Please note that all values here are machine-learned estimates of the indicated method's results, not actual calculations or measurements. Some random noise has been added.

Based on surrogate r2SCAN, the work of separation after relaxation for the Os(0001)/fluorite-type CaF2(111) boundary decorated with B at 7.9 atoms per nm² (remark: not checked against measurements) is estimated at 0.4 J/m2.
The pairing energy (isolated neutral defects minus neutral pair, positive if bound) that surrogate HSE06 assigns to a single Ba atom replacing Si and Mg on the Si sublattice side by side in SiGe (F-43m) is 0.6 eV.
The surrogate r2SCAN value of the separation energy per unit area (after relaxation, impurity kept on the side that minimizes the energy) for a film of W(110) on rock salt-type HfN(110) with S at an areal density of 4.6 nm^-2 at the interface (remark: not checked against measurements) is 2.0 J/m².
Q: What is the surrogate HSE06 association energy (energy released on pairing, with all species neutral) for an extra Cr atom between lattice sites directly beside the Au interstitial in bixbyite Sc2O3? A: 2.6 eV.
Note that the surrogate r2SCAN interfacial dopant segregation energy for interstitial Ta where Mg meets Si(110) (remark: an idealized interface) is about -1.67 eV.
Result for a defect pair in CaF2 with Te on the F sublattice next to Sn occupying one Ca site (remark: all defects neutral), surrogate HSE06 level, defect-pair binding energy: 6.20 eV.
We report the surrogate r2SCAN separation energy per unit area (after relaxation, impurity kept on the side that minimizes the energy) for an interface holding Ti at an areal density of 9.5 nm^-2 between NiAl(110) and C40-type VSi2(11-21) (remark: not checked against measurements) as 3.07 J/m2.
According to surrogate r2SCAN, the segregation energy (negative when the best interface site is more stable than a site inside the semiconductor) for Zn at an interstitial site at the buried interface of Y2In-covered SiGe(001) (remark: an idealized interface) equals -2.7 eV.
The short answer is that the surrogate r2SCAN interface segregation energy (lowest-energy interface site minus semiconductor bulk site) for a single Sb atom replacing Si at the interface of Si(001) with an overlayer of Ir (remark: an idealized interface) is -1.3 eV.
Within the surrogate r2SCAN approximation, the interfacial segregation energy for NbO (relaxed from COD 1010410) on Si(111) with the Al interstitial at the interface (remark: an idealized interface) takes the value -2.6 eV.
Using surrogate HSE06, we find that the binding energy (cost of moving the two defects far apart, all species neutral) for an extra Cl atom between lattice sites and substitutional Ta on the Ge site in adjacent positions in the Ge (Fd-3m) lattice is about 2.0 eV.
Next is one Sc atom in an interstitial position at an interface site in the Co/SiGe(110) stack (remark: an idealized interface), where surrogate r2SCAN puts the segregation energy (final minus initial energy as the dopant leaves the semiconductor interior for the best interface site) at -2.6 eV.
